Estimated by a model fitted to DFT

- MgO [Fm-3m], Sc-for-Mg substitution neighboring a Mn interstitial defect: ML-predicted HSE06 (remark: shallow levels aren't counted) (+4/+3) defect level below the bottom of the conduction band 5.4 eV
- B4 ZnO, Fe interstitial defect neighboring interstitial Zn: ML-predicted HSE06 (remark: shallow levels aren't counted) (+4/+3) defect level below the bottom of the conduction band 1.89 eV
- wurtzite GaN [P63mc], Nb on Ga's site next to Re on Ga's site: surrogate HSE06 (remark: shallow levels aren't counted) (+2/+1) defect level below the bottom of the conduction band 1.19 eV
- InGaZnO4 [P2/m], Ge-for-Zn substitution neighboring a H interstitial defect, long-range-ordered alloy: estimated HSE06 (remark: shallow levels aren't counted) (+3/+1) defect level below the bottom of the conduction band 0.07 eV
- HfO2 [Pca21], Ti-for-Hf substitution neighboring a K interstitial defect: ML-HSE06 (remark: shallow levels aren't counted) (0/-1) defect level below the bottom of the conduction band 1.13 eV
- hexagonal La2O3 [P-3m1], Cl on O's site next to S on O's site: ML-predicted HSE06 (remark: shallow levels aren't counted) (+3/+1) defect level below the bottom of the conduction band 3.3 eV
- HfZrO4 [Pc], Sr-for-Hf substitution neighboring a missing Zr atom, long-range-ordered alloy: surrogate HSE06 (remark: shallow levels aren't counted) (0/-2) defect level below the bottom of the conduction band 4.11 eV
- Si2N2O [Cmc21], Mn on Si's site next to P on N's site: ML-estimated HSE06 (remark: shallow levels aren't counted) (+1/0) defect level below the bottom of the conduction band 5.02 eV
- C [Fd-3m], substitutional B neighboring a Be interstitial defect: ML-HSE06 (remark: shallow levels aren't counted) (0/-1) defect level below the bottom of the conduction band 0.47 eV
- θ-Al2O3, C-for-Al substitution neighboring an In-for-Al substitution: surrogate HSE06 (remark: shallow levels aren't counted) (0/-1) defect level below the bottom of the conduction band 1.93 eV
- monoclinic ZrO2 [P21/c], Ag-for-Zr substitution neighboring an As-for-Zr substitution: estimated HSE06 (remark: shallow levels aren't counted) (-1/-2) defect level below the bottom of the conduction band 3.43 eV
- 2H-MoS2 [P63/mmc], Y on Mo's site next to a vacancy of Mo: estimated HSE06 (remark: shallow levels aren't counted) (-1/-2) defect level below the bottom of the conduction band 0.83 eV
- zinc-blende GaAs [F-43m], O-for-As substitution neighboring a Mn interstitial defect: ML-HSE06 (remark: shallow levels aren't counted) (+1/0) defect level below the bottom of the conduction band 0.64 eV
- zinc-blende CdTe, Zn-for-Cd substitution neighboring a Be interstitial defect: ML-estimated HSE06 (remark: shallow levels aren't counted) (+2/0) defect level below the bottom of the conduction band 0.03 eV
- diamond cubic Si, Co interstitial defect neighboring a N interstitial defect: surrogate HSE06 (remark: shallow levels aren't counted) (+1/0) defect level below the bottom of the conduction band 0.95 eV
- ZrSiO4 [I41/amd], S on O's site next to Sr on Si's site: ML-predicted HSE06 (remark: shallow levels aren't counted) (+2/0) defect level below the bottom of the conduction band 4.21 eV
- β-Si3N4 [P63/m], Ti-for-Si substitution neighboring a Li interstitial defect: ML-estimated HSE06 (remark: shallow levels aren't counted) (-1/-2) defect level below the bottom of the conduction band 0.34 eV
- argutite (GeO2), S-for-O substitution neighboring a Si-for-Ge substitution: surrogate HSE06 (remark: shallow levels aren't counted) (+2/0) defect level below the bottom of the conduction band 2.79 eV
- 4H-SiC [P63mc], As on C's site next to interstitial N: estimated HSE06 (remark: shallow levels aren't counted) (+2/+1) defect level below the bottom of the conduction band 2.34 eV
- HfSiO4 [I41/amd], Nb-for-Hf substitution neighboring a Cl interstitial defect: ML-estimated HSE06 (remark: shallow levels aren't counted) (+3/+2) defect level below the bottom of the conduction band 7.24 eV
- tetragonal SrTiO3 [I4/mcm], Al-for-Ti substitution neighboring a Si-for-O substitution: estimated HSE06 (remark: shallow levels aren't counted) (+5/+3) defect level below the bottom of the conduction band 1.63 eV
- quartz (SiO2) [P3221], Al-for-Si substitution neighboring a Sr-for-Si substitution: ML-HSE06 (remark: shallow levels aren't counted) (+1/0) defect level below the bottom of the conduction band 6.48 eV